Every entry in this file is a machine-learned estimate of what the listed functional would return, not a calculated or measured result. Some random noise has been added.

With estimated HSE06, the attachment energy (one extra neutral interstitial joining a neutral cluster, positive if bound) for the complex formed when one S atom in an interstitial position joins a complex of one vacancy and four In on adjoining lattice sites in Ge is about 4.3 eV.
Turning to the vacancy-dopant cluster Mg2AsV in silicon (remark: all defects neutral), the estimated HSE06 total vacancy-dopant binding energy amounts to 5.9 eV.
Note on an interstitial Cu atom and O on the Ge sublattice side by side in germanium: binding energy (cost of moving the two defects far apart, all species neutral) with estimated HSE06 is 1.9 eV.
The neutral binding energy (referenced to the two isolated neutral defects, positive if pairing is favoured) for one B atom in an interstitial position as a nearest neighbour of substitutional Zr on the Ge site in SiGe, according to estimated HSE06, is 1.5 eV.
For a single As2Zn2V defect in Ge (Fd-3m) (remark: all defects neutral), the overall binding energy expected from estimated HSE06 is about 5.01 eV.
Within estimated HSE06, the defect binding energy (pair and separate parts all uncharged, positive means bound) for an extra Au atom between lattice sites directly beside S at an interstitial site in SiGe, ordered as zinc blende (the real alloy is random) comes to 1.1 eV.
System: the complex formed when interstitial Hf joins a complex of one vacancy and two Zn on adjoining lattice sites in Ge (remark: all defects neutral); functional: estimated HSE06; interstitial trapping energy: about 2.7 eV.
Applied to the S interstitial added to a cluster of two Be substituted next to a vacancy in Ge (Fd-3m) (remark: all defects neutral), estimated HSE06 gives the interstitial trapping energy as about 5.0 eV.
In the case of a defect pair in Si with the In_Si substitutional defect next to one Ag atom in place of a host Si atom, the defect-pair binding energy (all species neutral, positive for attraction) from estimated HSE06 is 0.8 eV.
According to estimated HSE06, the total binding energy (fully separated minus clustered, neutral charge states throughout) for the As4V cluster in germanium equals about 6.3 eV.
For Mo at an interstitial site added to the Ge4V cluster in Si, we find the estimated HSE06 incremental binding energy (separate cluster and interstitial minus the combined complex, all neutral) to be about 2.83 eV.
[estimated HSE06] The neutral complex binding energy for substitutional Pd on the Ge site adjacent to the Be-on-Si substitution in SiGe (F-43m) is 0.63 eV.
With estimated HSE06, the pair dissociation energy (energy needed to split the neutral pair into isolated neutral defects) for a single S interstitial adjacent to a single Ru atom replacing Si in silicon is 1.4 eV.
The estimated HSE06 data give the neutral-state binding energy for an interstitial Ta atom and the Bi-on-Si substitution on neighbouring sites in silicon as 0.3 eV.
System: Cr at a site normally held by Si next to Mg substituting for Si in silicon; functional: estimated HSE06; complex binding energy (sum of the two neutral formation energies minus that of the neutral pair): about 1.9 eV.
As for the 1NN complex of a substitutional Te atom with Au at an interstitial site in Si, the binding energy (energy released when two neutral defects form a neutral pair) with estimated HSE06 comes out at about 0.5 eV.
Going by estimated HSE06, the association energy (energy released on pairing, with all species neutral) for an interstitial H atom and Ti substituting for Ge on neighbouring sites in Ge (Fd-3m) should be 1.31 eV.
